Estimates for ideal, clean interfaces

[ML-predicted r2SCAN+rVV10] Nb-terminated Nb₂AlC (0001) (211 MAX type)/Sb (0001) interface (remark: this method has passed no lab check, and failed one on pairs that react): work of separation = 2.22 J/m²